Machine-learning estimates, not calculations

orthorhombic RuSb2(110)/cubic La2O3(110) interface | ML-predicted r2SCAN+rVV10 | work of separation: 0.8 J/m²
cubic Ag(111)/cubic PrMg2(111) interface | ML-predicted r2SCAN+rVV10 | work of separation: 1.8 J/m²
P42/mnm CoF2(100) on Fm-3m CaF2(110) | ML-predicted r2SCAN+rVV10 | work of separation: 0.5 J/m²
monoclinic TaSe3(001)/cubic PtAl(110) interface | ML-predicted r2SCAN+rVV10 | work of separation: 1.4 J/m²
cubic K2Se(110)/rhombohedral NaScO2(10-14) interface | ML-predicted r2SCAN+rVV10 | work of separation: 0.4 J/m²
Rh(001) in contact with LiTaO3(11−20) | ML-predicted r2SCAN+rVV10 (remark: this method failed a lab check: a work of adhesion's change between two substrates) | work of separation: 1.7 J/m²
Im-3m V(100) on P63/mmc Ti(10-10) | ML-predicted r2SCAN+rVV10 | work of separation: 4.4 J/m²
orthorhombic ZrO2(210)/trigonal GeO2(10-10) interface | ML-predicted r2SCAN+rVV10 | work of separation: 3 J/m²